Compound, Symmetry, Method, Remark, Predicted energy gap [eV]
KPmHfAsS3, P4/nmm, ML-hybrid DFT (HSE06), 4f levels left out, 0.00